ML-r²SCAN+rVV10 gives Cs and S on each other's sites in CsPrCdS3 [Cm] (charge: 0) an energy cost of swapping two nearby atoms of 4.68 eV. ML-r²SCAN+rVV10 gives Cs and Pb on each other's sites in Cs4PbBr6 [R-3c] (charge: 0) an energy cost of swapping two nearby atoms of 0.94 eV. ML-r²SCAN gives a pair of Ga_Cd and Cd_Ga antisite defects in CdGa₂TiN₄ [I4̄2m] (charge: 0) an energy cost of swapping two nearby atoms of 0.31 eV. ML-r²SCAN predicts that a pair of Al_Ir and Ir_Al antisite defects in Ir₅Al₃ [Pbam] (charge: 0) has an energy cost of swapping two nearby atoms of 1.22 eV. ML-r²SCAN+rVV10 predicts that a pair of Ag_S and S_Ag antisite defects in Na₃AgU₂S₆ [C2/m] (charge: 0) has an energy cost of swapping two nearby atoms of 2.97 eV. ML-r²SCAN predicts that a pair of Al_In and In_Al antisite defects in InAl₃O₆ [Cm] (charge: 0) has an energy cost of swapping two nearby atoms of 0.23 eV. ML-r²SCAN predicts that a pair of Mg_Sn and Sn_Mg antisite defects in Mg₃SnO₆ [R3̄] (charge: 0) has an energy cost of swapping two nearby atoms of 0.80 eV. ML-r²SCAN predicts that a pair of Rh_W and W_Rh antisite defects in WRh₂Cu [I4/mmm] (charge: 0) has an energy cost of swapping two nearby atoms of 1.13 eV. ML-r²SCAN+U gives H and O on each other's sites in Co2(HPO3)3 [P63/m] (charge: 0) an energy cost of swapping two nearby atoms of 2.16 eV. ML-r²SCAN predicts that a pair of Ru_Si and Si_Ru antisite defects in Ru₃Si [Fm3̄m] (charge: 0) has an energy cost of swapping two nearby atoms of 0.75 eV. ML-r²SCAN predicts that a pair of Sr_Pt and Pt_Sr antisite defects in SrPbPt₂O₆ [P2₁/m] (charge: 0) has an energy cost of swapping two nearby atoms of 3.44 eV. ML-r²SCAN gives a pair of B_C and C_B antisite defects in boron carbide (B₁₃C₂) (charge: 0) an energy cost of swapping two nearby atoms of 0.10 eV. ML-r²SCAN predicts that Si and W on each other's sites in W2Si [I4/mcm] (charge: 0) has an energy cost of swapping two nearby atoms of 3.14 eV. ML-r²SCAN predicts that Sb and Cd on each other's sites in BaMgCdSb2 [Pnma] (charge: 0) has an energy cost of swapping two nearby atoms of 2.42 eV. ML-r²SCAN gives Zn and Sn on each other's sites in Sr2Zn6Sn3 [P-62m] (charge: 0) an energy cost of swapping two nearby atoms of 0.52 eV. ML-r²SCAN+rVV10 gives a pair of Al_Ga and Ga_Al antisite defects in GaAlAs₂ [I4̄2d] (charge: 0) an energy cost of swapping two nearby atoms of 0.05 eV. ML-r²SCAN predicts that Mo and V on each other's sites in NbV6Mo12 [P-1] (charge: 0) has an energy cost of swapping two nearby atoms of -0.04 eV. ML-r²SCAN+U gives a pair of Mg_Fe and Fe_Mg antisite defects in MgFe₂O₄ [I4₁/a] (charge: 0) an energy cost of swapping two nearby atoms of 0.42 eV. ML-r²SCAN gives Ir and In on each other's sites in In6IrO12 [R-3] (charge: 0) an energy cost of swapping two nearby atoms of 1.27 eV. ML-r²SCAN gives a pair of Mg_Pd and Pd_Mg antisite defects in Mg₇Pd₁₀ [P2₁/m] (charge: 0) an energy cost of swapping two nearby atoms of 0.50 eV. ML-r²SCAN gives a pair of Sc_Ge and Ge_Sc antisite defects in Sc₂In₅Cu₈AgGe₂ [Cm] (charge: 0) an energy cost of swapping two nearby atoms of 1.34 eV. ML-r²SCAN+U predicts that a pair of Si_Mo and Mo_Si antisite defects in CaMoSiO₅ [C2/c] (charge: 0) has an energy cost of swapping two nearby atoms of 1.97 eV. ML-r²SCAN gives Sc and Ga on each other's sites in Sc3Zn3Ga [Imm2] (charge: 0) an energy cost of swapping two nearby atoms of 1.72 eV. ML-r²SCAN predicts that a pair of Ni_Ge and Ge_Ni antisite defects in NaLaTl₇Ni₂Ge₂ [P4/nmm] (charge: 0) has an energy cost of swapping two nearby atoms of 1.28 eV. ML-r²SCAN+rVV10 predicts that Y and H on each other's sites in YEr2HfHS7 [P21] (charge: 0) has an energy cost of swapping two nearby atoms of 2.36 eV. ML-r²SCAN gives Fe and Sn on each other's sites in FeSn [P6/mmm] (charge: 0) an energy cost of swapping two nearby atoms of 2.62 eV. ML-r²SCAN predicts that Ge and Ti on each other's sites in GeTi2O6 [C2/m] (charge: 0) has an energy cost of swapping two nearby atoms of 0.00 eV. ML-r²SCAN+U gives a pair of Cr_Sr and Sr_Cr antisite defects in Sr₃Cr₂O₆ [R3̄c] (charge: 0) an energy cost of swapping two nearby atoms of 4.16 eV. ML-r²SCAN predicts that a pair of Ru_Ir and Ir_Ru antisite defects in V₆RuIr [Amm2] (charge: 0) has an energy cost of swapping two nearby atoms of -0.19 eV. ML-r²SCAN predicts that Ge and Mn on each other's sites in Ti2Mn6Si3Ge6 [Cmmm] (charge: 0) has an energy cost of swapping two nearby atoms of 1.76 eV. ML-r²SCAN predicts that a pair of As_Cu and Cu_As antisite defects in CuAsSe [Pnma] (charge: 0) has an energy cost of swapping two nearby atoms of 1.64 eV. ML-r²SCAN gives a pair of Pt_Y and Y_Pt antisite defects in Y₂Pt₂O₇ [Fd3̄m] (charge: 0) an energy cost of swapping two nearby atoms of 4.35 eV.